Machine-learning estimates, not calculations

{"compound": "monoclinic gallium oxide", "system": "silver at the gallium position paired with indium at the gallium position", "method": "ML-HSE06 hybrid DFT", "E_bind (> 0 is attractive) for Ag(Ga)′′ + In(Ga)× → (Ag(Ga)–In(Ga))′′ [eV]": 0.01}
{"compound": "tin dioxide", "space_group": "P4₂/mnm", "system": "Pdᵢ diffusion, rutile, q=+4", "method": "ML-estimated r2SCAN meta-GGA", "migration barrier [eV]": 1.31}
{"compound": "4H-silicon carbide", "system": "gold at the carbon position paired with germanium at the silicon position", "method": "estimated HSE06 hybrid DFT", "E_bind (> 0 is attractive) for neutral defects [eV]": 0.21}
{"compound": "argutite (germanium dioxide)", "system": "gallium at the germanium position paired with sodium at the germanium position", "method": "estimated HSE06 hybrid DFT", "remark": "shallow levels aren't counted", "charge-state transition level (0/1-) under the CBM [eV]": 2.87}
{"compound": "zinc-blende Si₀.₅Ge₀.₅", "space_group": "F4̄3m", "system": "arsenic at the silicon position paired with manganese at the silicon position, an ordered alloy", "method": "ML-HSE06 hybrid DFT", "remark": "shallow levels aren't counted", "charge-state transition level (1+/0) referenced to the VBM [eV]": 0.3}
{"compound": "wurtzite ZnO", "space_group": "P63mc", "system": "Cd on Zn's site next to I on O's site", "method": "estimated HSE06 hybrid DFT", "E_bind (> 0 is attractive) for E_F at the CBM [eV]": 0.05}
{"compound": "cubic yttrium oxide", "space_group": "Ia3̄", "system": "interstitial copper paired with interstitial potassium", "method": "ML-HSE06 hybrid DFT", "E_bind (> 0 is attractive) for Cuᵢ′ + Kᵢ• → (Cuᵢ–Kᵢ)× [eV]": 0.62}
{"compound": "2H-tungsten diselenide", "system": "interstitial beryllium paired with interstitial fluorine", "method": "surrogate HSE06 hybrid DFT", "remark": "shallow levels aren't counted", "charge-state transition level (1+/0) referenced to the VBM [eV]": 1.35}
{"compound": "rhombohedral lanthanum aluminate", "space_group": "R3̄c", "system": "chlorine at the oxygen position paired with indium at the aluminum position", "method": "estimated HSE06 hybrid DFT", "remark": "shallow levels aren't counted", "charge-state transition level (3+/2+) referenced to the VBM [eV]": 0.11}
{"compound": "cubic gallium arsenide", "system": "titanium at the gallium position paired with interstitial hydrogen", "method": "ML-predicted HSE06 hybrid DFT", "E_bind (> 0 is attractive) for Ti(Ga)× + Hᵢ• → (Ti(Ga)–Hᵢ)• [eV]": 0.27}
{"compound": "carbon", "space_group": "Fd3̄m", "system": "beryllium substitutional paired with interstitial fluorine", "method": "ML-estimated HSE06 hybrid DFT", "remark": "shallow levels aren't counted", "charge-state transition level (1-/2-) referenced to the VBM [eV]": 3.34}
{"compound": "wurtzite gallium nitride", "space_group": "P6₃mc", "system": "barium at the gallium position paired with magnesium at the gallium position", "method": "ML-predicted HSE06 hybrid DFT", "E_bind (> 0 is attractive) for Ba(Ga)× + Mg(Ga)′ → (Ba(Ga)–Mg(Ga))′ [eV]": 0.36}
{"compound": "beta-silicon nitride", "system": "vacant nitrogen site paired with a vacant silicon site", "method": "ML-estimated HSE06 hybrid DFT", "E_bind (> 0 is attractive) for E_F at the VBM [eV]": 2.78}
{"compound": "HfZrO4", "space_group": "Pc", "system": "Y on Hf's site next to interstitial K, an ordered alloy", "method": "estimated HSE06 hybrid DFT", "E_bind (> 0 is attractive) for Y(Hf)′ + Kᵢ• → (Y(Hf)–Kᵢ)× [eV]": 0.25}
{"compound": "CuAu-I ordered InGaAs2", "space_group": "P-4m2", "system": "Sn on Ga's site next to W on In's site, an ordered alloy", "method": "estimated HSE06 hybrid DFT", "E_bind (> 0 is attractive) for Sn(Ga)• + W(In)• → (Sn(Ga)–W(In))•• [eV]": -0.17}
{"compound": "anatase TiO2", "space_group": "I41/amd", "system": "S on O's site next to interstitial Li", "method": "ML-HSE06 hybrid DFT", "remark": "shallow levels aren't counted", "charge-state transition level (3+/1+) referenced to the VBM [eV]": 2.11}
{"compound": "Ge", "space_group": "Fd-3m", "system": "Sb migration by the vacancy mechanism, diamond-cubic, on Ge's site, paired with a vacancy of Ge, charge -2", "method": "ML-predicted r2SCAN meta-GGA", "migration barrier [eV]": 0.88}
{"compound": "disilicon dinitride oxide", "space_group": "Cmc2₁", "system": "fluorine at the nitrogen position paired with molybdenum at the silicon position", "method": "ML-HSE06 hybrid DFT", "E_bind (> 0 is attractive) for F(N)′ + Mo(Si)′ → (F(N)–Mo(Si))′′ [eV]": 1.63}
{"compound": "IGZO", "space_group": "P2/m", "system": "gallium antisite on the zinc site paired with rhenium at the gallium position, an ordered alloy", "method": "ML-estimated HSE06 hybrid DFT", "E_bind (> 0 is attractive) for Ga(Zn)• + Re(Ga)•• → (Ga(Zn)–Re(Ga))••• [eV]": -0.62}
{"compound": "lithium tantalate", "space_group": "R3c", "system": "Caᵢ diffusion, rhombohedral, q=+2", "method": "ML-estimated r2SCAN meta-GGA", "migration barrier [eV]": 2}
{"compound": "cubic indium oxide", "system": "interstitial chromium paired with interstitial iron", "method": "surrogate HSE06 hybrid DFT", "remark": "shallow levels aren't counted", "charge-state transition level (4+/3+) referenced to the VBM [eV]": 1.3}
{"compound": "m-hafnium oxide", "system": "boron at the hafnium position paired with tungsten at the hafnium position", "method": "surrogate HSE06 hybrid DFT", "remark": "shallow levels aren't counted", "charge-state transition level (2+/1+) referenced to the VBM [eV]": 0.54}
{"compound": "α-alumina", "space_group": "R3̄c", "system": "beryllium at the aluminum position paired with antimony at the aluminum position", "method": "estimated HSE06 hybrid DFT", "remark": "shallow levels aren't counted", "charge-state transition level (3+/2+) referenced to the VBM [eV]": 0.14}
{"compound": "zircon-type hafnium silicate", "system": "magnesium at the silicon position paired with scandium at the hafnium position", "method": "surrogate HSE06 hybrid DFT", "E_bind (> 0 is attractive) for E_F at the CBM [eV]": -0.71}